At the ML-r2SCAN with HSE06's shift level, Zr0.45Ti0.37Pb0.18Ox glass (remark: a learned potential made the glass; this method failed a lab check) shows a predicted E_Tauc of 3.93 eV. At the ML-r2SCAN+rVV10 level, La2Ru2Bi3 in C2/m shows a plasma energy ħω_p of 2.41 eV. At the ML-r2SCAN+U level, Co3TeO6 in I212121 (at 300 K) shows a lattice thermal conductivity κl in the absence of isotopic disorder of 5.9 W/mK. According to ML-DFT-r2SCAN, InRhTeO6 in P-31c has a modulus of elasticity in shear of 80 GPa. At the ML-DFT-r2SCAN level, Zr3MnAl3Ge2 in P-62m shows a plasma energy ħω_p of 1.90 eV. According to ML-r2SCAN+U, CaWON2 in Pna2_1 has a valence-band hole effective mass of 1.46 m_0. At the ML-DFT-r2SCAN level, Mn5Ge3 in P63/mcm shows a resistivity ρ at 300 K of 57 micro-ohm cm. At the ML-DFT-HSE06 level, TiSnCl3F3 in P2_1 shows a predicted energy band gap of 3.30 eV. At the ML-r2SCAN with HSE06 band edges level, a native Se interstitial (Se_i) in Mg2HgSe3 in Fdd2 (at the chemical potential limit most favorable to the defect) (remark: further charges may be stable) shows a formation energy with the Fermi level at midgap of 1.43 eV. At the ML-HSE06 + SOC level, the junction between AlSb0.0625As0.9375 and Si0.21875Ge0.71875Sn0.0625 on a (110) GaAs substrate (remark: this method failed a lab check) shows an Ev(AlAs0.9375Sb0.0625) - Ev(Si0.21875Ge0.71875Sn0.0625) of -1.00 eV. At the ML-DFT-r2SCAN level, a neutral Be-site vacancy (V_Be) in Be7ZnB16C16 in Pnma (in the beryllium-rich limit) shows a ΔEf of 1.84 eV. According to ML-DFT-r2SCAN, Co–Ta–Ni glass (60 at.% Co, 24 at.% Ta and 16 at.% Ni) (remark: a learned potential made the glass; the modulus is about 15% above a fully relaxed glass's) has a Young's modulus of elasticity of 167 GPa. At the ML-r2SCAN+rVV10 level, Al0.38P0.28Si0.23Nb0.11Ox glass (remark: a learned potential made the glass) shows a volumetric mass density of 2.74 g/cm^3. According to an ML model of the study of adsorption in HSE06+D4 (starting from r2SCAN+rVV10's structures), the (1 2 1) face of RbMg2AlTe4 in P4/m has a HSE06-D4 Ead of O of 0.60 eV. At the ML-r2SCAN+U level, Rb3Li9Ga8Fe3CoO24 in C2/m shows a valence-band hole effective mass of 8.5 m_0. At the ML-DFT-r2SCAN level, Ag3CuS2 in P1 shows a valence-band hole effective mass of 0.86 m_0. At the ML-DFT-r2SCAN level, amorphous Co61B31Si8 (remark: a learned potential made the glass) shows an energy of formation ΔEf of -0.07 eV/atom. At the ML-DFT-r2SCAN level, Sr2Zn4Sn3Ge in P-4m2 shows a modulus of elasticity in shear of 22.5 GPa. According to ML-DFT-r2SCAN, amorphous Ni54Si42Hf4 oxide (remark: a learned potential made the glass) has a dielectric constant κ (static) of 7.8. At the ML-DFT-r2SCAN level, Na3Ta4O12 in P1 (remark: without LO-TO splitting) shows a highest Γ-point phonon frequency of 945 1/cm. At the ML model of the study of adsorption in HSE06 (starting from r2SCAN's structures) level, the (10-11) surface of Hf2V3Ga in R-3m shows an E_ads of CO (HSE06) of -3.21 eV. According to ML-r2SCAN+rVV10, phosphorus yttrium silicon oxynitride glass (P0.37Y0.37Si0.26O1.042N0.639) (remark: a learned potential made the glass) has an energy of formation ΔEf of -2.44 eV/atom. At the ML-r2SCAN+rVV10 level, the Sb_Ba + Ba_Sb antisite pair in Ba4Sb2O in I4/mmm (charge: 0) shows a ΔE for site exchange of a nearby atom pair of 6.02 eV. According to ML-HSE06 + SOC, the junction between Mg0.75Zn0.25Se and Hg0.1875Cd0.6875Mg0.125S0.875Se0.125 on a (110) InP substrate (remark: this method failed a lab check) has an Ev(Zn0.25Mg0.75Se) - Ev(Hg0.1875Cd0.6875Mg0.125S0.875Se0.125) of -0.18 eV.